Throughout this document, values are a machine-learned model's estimates of what the named functional would produce, not calculations or measurements. Some random noise has been added.

The short answer is that the ML-HSE06 pair stabilization energy (energy saved by combining two neutral defects into a neutral complex) for an empty Mo lattice site with a single B adatom as its nearest neighbour in monolayer MoS2 is 4.53 eV.
Evaluating the pair binding energy (energy of the isolated neutral defects minus that of the neutral pair) for Pt at an interstitial site and Pd substituting for La side by side in La2O3 (P-3m1) with ML-HSE06 gives 2.3 eV.
Method: ML-HSE06; property: neutral binding energy (referenced to the two isolated neutral defects, positive if pairing is favoured); structure: the first-neighbour pair formed by a vacant O site and the Si_Ge substitutional defect in rutile GeO2; value: 0.12 eV.
For the binding energy of AlAs (F-43m) with a vacant Al site sitting right next to Si occupying one As site (remark: all defects neutral), ML-HSE06 yields 1.1 eV.
The entry for C at a site normally held by Zn adjacent to a single O atom replacing Te in zinc-blende ZnTe records the ML-HSE06 binding energy (separated minus paired, all defects neutral) as about 0.7 eV.
